Rough figures, taken from calculations and perturbed at random

* m-ZrO2, N_O-V_O associate: approximate DFT-HSE06 (remark: N_O–v_O(+6) may not be converged) trap level E_t − E_v (6+/4+) 1.64 eV
* monoclinic HfO2 (space group P21/c), Nb on Hf's site next to S on O's site: approximate DFT-HSE06 (remark: a level of Nb_Hf–S_O may be missing) complex binding energy (neutral pair from neutral constituents, positive if bound) 0.21 eV
* BN (space group P63/mmc), Sn migration by the interstitial mechanism, hexagonal, charge 0, unpaired electrons: 2: approximate DFT-HSE06 energy barrier for migration within the (0 0 1) plane 0.55 eV
* diamond cubic Si (space group Fd-3m), Te on Si's site next to interstitial Cl: approximate DFT-HSE06 complex binding energy (neutral pair from neutral constituents, positive if bound) 1.08 eV